Output of a DFT surrogate for materials that may not exist (not simulated directly):

When Be at the Ga position in GaAs (F4̄3m) is calculated with ML-DFT-HSE06 (remark: further charges may be stable), the trap level Et − Ev (0/-1) is 0.0 eV. We ran ML-r2SCAN+rVV10 on Zr₂SnSe₅ (P3m1) and found that its bulk elastic modulus is 30 GPa. We ran ML-DFT-HSE06 on a Ba₃InRu₂O₉(0001) slab (P6₃/mmc) (from the bulk band edges) and found that its VBM depth below vacuum is 5.2 eV. We ran ML-HSE06 + spin-orbit coupling on the junction between GaSb₀.₄₃₇₅As₀.₅₆₂₅ and Cd₀.₃₇₅Zn₀.₆₂₅Se, pseudomorphic on InP(001) (remark: this method failed a lab check) and found that its barrier height for electrons going from GaAs₀.₅₆₂₅Sb₀.₄₃₇₅ to Zn₀.₆₂₅Cd₀.₃₇₅Se is -0.1 eV. We ran ML-r2SCAN+rVV10 with HSE06 band edges on P-4m2 AlInP2(100) [zincblende (110)] on Fm-3m Na2Se(111) and found that its barrier height for holes going from AlInP₂ to Na₂Se is 0.1 eV. We ran ML-r2SCAN+rVV10 on amorphous Si-Mg-O-N (cation ratio Si:Mg = 65:35, N/(N+O) = 0.32) (remark: a learned potential made the glass) and found that its tensile modulus is 131 GPa. When a Sc₆InAu₂(101) slab (Fmmm) is calculated with ML-DFT-PBEsol, the WF is 3.5 eV. When Rb₂CoSe₂ (Ibam) is calculated with ML-r2SCAN+rVV10 (remark: without LO-TO splitting), the ω_max(Γ) is 233 cm⁻¹. We ran ML-DFT-HSE06 on a Rb₆Zn₅Sb₂I₂Br₁₂(101) slab (P2₁/m) (from the bulk band edges) and found that its VBM depth below vacuum is 5.1 eV. We ran ML-r2SCAN with HSE06 band edges on antisite Bi on the Ba sublattice in Ba₂BiNbO₆ (C2/m) (in the growth that favours it most) (remark: further charges may be stable) and found that its E_form (EF at midgap) is 0.6 eV. When aluminate sodalite Sr₄Al₆O₁₂S is calculated with ML-DFT-r2SCAN, the shear modulus is 32 GPa. We ran ML-DFT-HSE06 on BaZn₂In₂₄As₂₁N₅ (P2₁2₁2₁) and found that its estimated bandgap energy is 0.1 eV. When ReTi on amorphous HfO2 is calculated with ML-DFT-r2SCAN (remark: a learned potential made the glass; this method failed a lab check), the effective work function (EWF) is 3.7 eV. We ran ML-r2SCAN+U+rVV10 on SrHSeO₃·H₂O (Pmn2₁) and found that its estimated bandgap energy is 4.7 eV. We ran ML-DFT-r2SCAN on amorphous TaNbMgGaOx (Ta:Nb:Mg:Ga = 64:15:11:10) (remark: a learned potential made the glass) and found that its ε(0) is 17. We ran ML-r2SCAN+rVV10 on the (10-17) surface of NaNdS2 (R-3m) and found that its surface formation energy is 0.7 J m⁻². When bilayer Bi2SeS2 is calculated with ML-r2SCAN+rVV10 (remark: this method failed a lab check), the reversible work of separation per unit interface area is 0.27 J m⁻². When Fm-3m LaTe(100) on Pm-3m FeCo(110) is calculated with ML-r2SCAN+rVV10 (remark: this method failed a lab check), the work of separation (WoS) is 2.0 J m⁻². We ran ML-DFT-HSE06 on Hg3W2O9 (P21/m) and found that its high-frequency relative permittivity is 3.6. We ran an ML model of a learned potential on amorphous Si–Sb–Se–S (8 at.% Si, 9 at.% Sb, 73 at.% Se and 10 at.% S) and found that its mass density is 3.9 g/cm3. We ran ML-r2SCAN+rVV10 on orthorhombic K₂PtS₂(011) covered by hexagonal Ho(101̄1) (remark: this method failed a lab check) and found that its work of separation (WoS) is 1.2 J m⁻². When InAlAs₂(001) covered by Cd is calculated with ML-DFT-r2SCAN, the interface energy E_int is 0.5 J m⁻². We ran ML-DFT-r2SCAN on CsIn₂SbAs (I4mm) and found that its bulk elastic modulus is 24 GPa. When the α-In₂Se₃ monolayer (tetrahedral In down)/Ni(111) interface is calculated with ML-r2SCAN+rVV10, the unrelaxed separation energy per unit area is 1.3 J m⁻².